ML estimates (not simulated directly):

We ran ML-r2SCAN+rVV10 with HSE06 band edges on a bismuth-site vacancy in Sc₃BiNa₄S₈ in R3̄m, rhombohedral (under the most favorable growth conditions for the defect) (remark: further charges may be stable) and found that its formation energy (EF = Eg/2) is 0.79 eV.

When the (110) facet of CuMn₃As₂F₂₇ in Cmme, orthorhombic (from the bulk band edges) is calculated with ML-r2SCAN+rVV10, the ionization potential is 9.76 eV.

When vacancy-mediated oxygen self-diffusion in ZnAgPO₄ in Cccm, orthorhombic (ion charge: -2, path: the easiest) is calculated with ML-r2SCAN on a learned potential's paths, the barrier height for migration is 0.71 eV.

We ran ML-RPBE on the (211) facet of AlCaLa in Imma, orthorhombic and found that its RPBE-calculated hydrogen adsorption energy ΔE_H* is -0.72 eV.

We ran ML-r2SCAN+rVV10 on Si19H31ISn2O in P1 and found that its me* is 1.71 m_e.

We ran ML-r2SCAN+rVV10 on yttrium silicon oxynitride glass (Si/(Y+Si) = 0.49, N/(N+O) = 0.48) (remark: a learned potential made the glass) and found that its energy of formation from the elements is -2.51 eV atom⁻¹.

When the MgSe₀.₁₈₇₅Te₀.₈₁₂₅–In₀.₇₅Al₀.₂₅As₀.₂₅P₀.₇₅ heterointerface, coherently strained to (110)-oriented CdTe is calculated with ML-HSE06 with spin–orbit coupling (remark: this method failed a lab check), the valence band offset (MgSe₀.₁₈₇₅Te₀.₈₁₂₅ relative to In₀.₇₅Al₀.₂₅As₀.₂₅P₀.₇₅) is -0.85 eV.

We ran an ML model of a dielectric-dependent hybrid with spin–orbit coupling on LaSc0.25In0.75O3/SrHf0.75Sn0.25O3 on SrTi0.75Ge0.25O3(001) (remark: this method failed a lab check) and found that its valence band offset (LaSc₀.₂₅In₀.₇₅O₃ relative to SrHf₀.₇₅Sn₀.₂₅O₃) is 0.84 eV.